orthorhombic Ca2ZrSnO6 (#62) by ML-r2SCAN => estimated bandgap 4.57 eV
triclinic TaTi2Mn2 (#2) by ML-r2SCAN => estimated bandgap 0.00 eV